Machine-learning estimates, not calculations

Within surrogate r2SCAN+rVV10, a tetragonal Rb<sub>2</sub>HgO<sub>2</sub>(110)/P-AuBr(001) stack is found to have a work of separation of 0.2 J/m².
Pm-3m HfRu(111) on P63mc CdSe(11-20) was studied in surrogate r2SCAN+rVV10 (remark: this method failed a lab check: work of separation), where its work of separation equals 2.1 J/m².
I4/mmm Y2BiO2(001) on Fm-3m CoSi2(111) was studied in surrogate r2SCAN+rVV10, where its work of separation equals 2.7 J/m².
a rhombohedral NaLuS<sub>2</sub>(10-14)/orthorhombic CaH<sub>2</sub>(011) stack was studied in surrogate r2SCAN+rVV10, where its work of separation equals 0.8 J/m².
Within surrogate r2SCAN+rVV10, Fd-3m MgCu2(111) on P6/mmm NdGa2(0001) is found to have a work of separation of 2.6 J/m².
Within surrogate r2SCAN+rVV10, Cr(110) on Ti-ended Ti3SiC2(0001) (312 MAX structure) (remark: this method has passed no lab check, and failed one on pairs that react) is found to have a work of separation of 4.2 J/m².
Within surrogate r2SCAN+rVV10, P63/mmc Co(0001) on I4/mmm TiAl3(101) is found to have a work of separation of 3.6 J/m².
a fcc Au(100)/hexagonal NbSi<sub>2</sub>(10-10) stack was studied in surrogate r2SCAN+rVV10, where its work of separation equals 2.8 J/m².
P4/mmm MnIr(110) on Pm-3m ErMg(111) was studied in surrogate r2SCAN+rVV10, where its work of separation equals 3.4 J/m².
Within surrogate r2SCAN+rVV10, a cubic LaSb(100)/orthorhombic RuSb<sub>2</sub>(101) stack (remark: this method failed a lab check: work of separation) is found to have a work of separation of 1.6 J/m².
a hexagonal TiSe(10-10)/cubic Ta<sub>3</sub>Al<sub>2</sub>C(100) stack was studied in surrogate r2SCAN+rVV10, where its work of separation equals 2.7 J/m².
Within surrogate r2SCAN+rVV10, a cubic CaS(100)/perovskite CaSnO<sub>3</sub>(100) stack is found to have a work of separation of 0.9 J/m².